Estimates, from a fitted model

compound | ML-estimated bulk modulus [gigapascals]
TlP₃: 33
Lu2Sn3N6: 180
Li₃AsSe₄: 27
Na₂ZnC₂O₆ (R3̄): 67
Ni0.9Nb0.1O: 190
CrSeBr: 19
Ba₃NaO₆Ta: 80
NaAl9Zn2 (P6/mmm): 68
Ni₄EuNaAs₄: 67
CaV4Co4O16: 110
FeMg₂F₆: 100
RuN₂: 340
PtPd₂Mg₂: 130
GaH₃: 9
Al₀.₀₂Si₀.₉₈H₀.₀₁₆O₁.₉₇₂: 56
Er₂Y₃H₁₅: 80
LuLa: 38
Li₀.₀₈Zr₀.₉₂: 90
Fe₃Ge₃BS₅: 73
Hf₄Sm₄B₂O₁₇: 170
Yb₀.₆Er₀.₄: 22
Co₁₂Pd₂P₇: 200
CeSi₆: 100
ordered GeS₀.₈Se₀.₂ (R3m): 38
LaPSe4: 37
NaO₂.₂₅N₀.₇₅ (R3̄m): 25
AuCrY₂S₄: 74
CaH₂TeO₅: 72
BiH₃: 13
Cu₄PdCa: 110
CuY₀.₀₅Bi₀.₉₅SeO (P4/nmm): 80
GaKSi₂O₆: 75